Estimates, from a fitted model

For each compound: ML-estimated electron affinity [electron-volts]; ML-estimated coefficient of thermal conductivity [W m⁻¹ K⁻¹]; ML-estimated band-gap energy [eV]; ML-estimated Debye temperature [K]
Ir<sub>0.67</sub>Te<sub>1.9</sub>Se<sub>0.1</sub> is 4.4, 2.05, 0.26, 220
Ir<sub>0.67</sub>S<sub>1.6</sub>O<sub>0.4</sub> is 4.9, 7.9, 1.40, 330
diphosphorus trisulfide is 3.6, 2.91, 3.11, 230
SbP<sub>2</sub>N<sub>3</sub>SeCl<sub>10</sub> is 3.8, 0.89, 2.85, 150
Mg2NbAs3 is 4.1, 3.48, 1.00, 300
H<sub>6</sub>SiCBr<sub>3</sub>N is 2.4, 1.11, 4.30, 180
SiC<sub>3</sub> is 3.7, 289, 3.15, 1200
Ba<sub>2</sub>Ta<sub>2</sub>Ni<sub>3</sub>S<sub>10</sub> is 4.1, 1.29, 0.83, 260